Machine-learning estimates, not calculations

## Nb₃B₂(110)/Mo₃B₂(100)
ML-predicted r²SCAN+rVV10 results
work of separation: 5.51 J/m²

## CaF₂(111)/PbTi₃O₇(001)
ML-predicted r²SCAN+rVV10 results
work of separation: 1.13 J/m²

## PrHg(110)/ZnAs₂(100)
ML-predicted r²SCAN+rVV10 results
remark: this method failed a lab check: work of separation
work of separation: 1.36 J/m²

## TiN(100)/ZrMo₂(110)
ML-predicted r²SCAN+rVV10 results
work of separation: 3.08 J/m²

## TiTc(110)/TiC(100)
ML-predicted r²SCAN+rVV10 results
work of separation: 3.98 J/m²

## Rh(100)/PdCu₃(111)
ML-predicted r²SCAN+rVV10 results
work of separation: 4.02 J/m²

## 6H SiC(0001)B/Ag₂SeO₄(001)
ML-predicted r²SCAN+rVV10 results
work of separation: 2.13 J/m²

## P31c Ge3N4(10-10) on Fm-3m RbF(100)
ML-predicted r²SCAN+rVV10 results
work of separation: 1.04 J/m²

## Ag₃Sn(100)/t-HfO₂(101)
ML-predicted r²SCAN+rVV10 results
remark: this method failed a lab check: work of separation
work of separation: 0.7 J/m²

## P63/mmc Ti(10-11) on P42/mnm TiO2(101)
ML-predicted r²SCAN+rVV10 results
remark: this method failed a lab check: work of separation
work of separation: 3.6 J/m²

## ScAlN₂(010) [wurtzite (10-10)]/PbS(110)
ML-predicted r²SCAN+rVV10 results
work of separation: 1.34 J/m²

## Nb₅Te₄(100)/MgSe₂(110)
ML-predicted r²SCAN+rVV10 results
remark: this method failed a lab check: work of separation
work of separation: 0.53 J/m²

## CuAl₂(101)/Zr₃GeO₈(103)
ML-predicted r²SCAN+rVV10 results
remark: this method failed a lab check: work of separation
work of separation: 2.37 J/m²

## KAs(001)/Ca₃AsN(100)
ML-predicted r²SCAN+rVV10 results
work of separation: 0.67 J/m²

## Pm-3m TmAu(100) on I41/a CaMoO4(112)
ML-predicted r²SCAN+rVV10 results
remark: this method failed a lab check: work of separation
work of separation: 1.98 J/m²

## ScPtSb(110)/ZnF₂(100)
ML-predicted r²SCAN+rVV10 results
work of separation: 1.43 J/m²